Estimates for ideal, clean interfaces

| crystal | method | remark | work of separation [J/m²] |
|---|---|---|---|
| cubic LaNi<sub>2</sub>(111)/tetragonal Pd<sub>4</sub>Se(100) stack | ML-r²SCAN+rVV10 | - | 3.71 |
| Im-3m Ta(100) on P-6m2 GaSe(0001) | ML-r²SCAN+rVV10 | this method failed a lab check: work of separation | 2.25 |
| I41/amd TaBO4(100) on Cmcm KCuO2(110) | ML-r²SCAN+rVV10 | - | 0.46 |
| cubic LaSe(100)/cubic AlP(100) stack | ML-r²SCAN+rVV10 | this method failed a lab check: work of separation | 1.43 |